# Output of a DFT surrogate for possibly hypothetical materials (not first-principles results)

We ran ML-r²SCAN on TaZn<sub>2</sub>Ni<sub>6</sub>N<sub>2</sub> (P1, triclinic) and found that its shear modulus is 68 GPa. When Au<sub>2</sub>Ti<sub>2</sub>Ta<sub>2</sub>S<sub>3</sub> (R-3m, rhombohedral) is calculated with ML-r²SCAN, the shear modulus is 44.2 GPa.